Estimates from a network trained on simulations (not calculations):

With ML-DFT (r2SCAN), we obtain for a (2 0 -1) slab of Sn2NiCa2 (C2/m, No. 12) a work function of 2.8 eV.

Calculations on a (1 0 0) slab of InAuPdY (F-43m, No. 216) with ML-DFT (PBEsol) yield a work function of 4.3 eV.

Calculations on Tm on Cu's site in Cu2ZnSiTeSe3 (Cm) with an ML model of the study of a defect (r²SCAN, against HSE06's band edges) (remark: further charges may be stable) yield a formation energy of the defect with the Fermi level at mid-gap, under growth conditions that favour it of 3.1 eV.

With ML-DFT (r2SCAN), we obtain for Ag4PtLa5 (P4/mmm, No. 123) a bulk modulus K of 60 GPa.

Calculations on Ni7La8Mg2Sb8S2 (P-4m2, No. 115) with ML-DFT (PBEsol) yield a bulk modulus K of 84 GPa.

Calculations on Sn20Te9Mo5Se6 (Cmmm, No. 65) with ML-hybrid DFT (HSE06) yield an estimated energy band gap of 0.0 eV.

With ML-r²SCAN+D3, we obtain for amorphous As30Sb19Se51 (remark: a learned potential made the glass) an estimated Eg excluding tail states of 1.5 eV.

With ML-DFT (r2SCAN), we obtain for Hf10Zr10Si2C3 (I4/mmm) (remark: without LO-TO splitting) a highest optical phonon frequency at Γ of 554 1/cm.

With ML-DFT (r2SCAN), we obtain for SnCdCa5AsP5 (R3m, No. 160) an electron effective mass of 0.3 m₀.

With ML-hybrid DFT (HSE06), we obtain for the (103) surface of ZnIn2SnP4 (I-4) (from the bulk band edges) an ionization potential (IP) of 5.5 eV.

With ML-DFT (r2SCAN), we obtain for Au2ZnO4 (I4_1/amd, No. 141) a bulk modulus K of 78 GPa.

With ML-r²SCAN with HSE06's shift, we obtain for non-crystalline BaO–Al2O3 (98.5 mol% BaO, 1.5 mol% Al2O3) (remark: a learned potential made the glass; this method failed a lab check) an estimated Tauc bandgap Eg of 3.4 eV.